Machine-learning estimates, not calculations

Compound & Method & Remark & Work per unit area to separate the interface into two free surfaces [J/m²] \\
\hline
tetragonal WSi$_2$(001) on top of rhombohedral Ti$_5$Al$_2$C$_3$(0001) & ML-r2SCAN+rVV10 & - & 4.7 \\
P4/mmm NbRu(101) on Im-3m W(111) & ML-r2SCAN+rVV10 & - & 5.02 \\
hexagonal Ti(0001) on top of hexagonal WB$_2$(10$\bar{1}$2) & ML-r2SCAN+rVV10 & - & 5.98 \\
P4/mmm TiAl(001) on I41/amd Sn(110) & ML-r2SCAN+rVV10 & - & 3.2 \\
pyrite-type PdAs$_2$(111) on top of MAX-phase Zr$_2$InN(0001) & ML-r2SCAN+rVV10 & - & 3.84 \\
perovskite Ti$_3$AlC(110) on top of fcc Pd(111) & ML-r2SCAN+rVV10 & - & 5.38 \\
fcc Rh(100) on top of orthorhombic PtGeSe(010) & ML-r2SCAN+rVV10 & this method failed a lab check: work of separation & 2.56 \\
Fm-3m CaSe(100) on C2/m Zn2V2O7(110) & ML-r2SCAN+rVV10 & - & 0.72 \\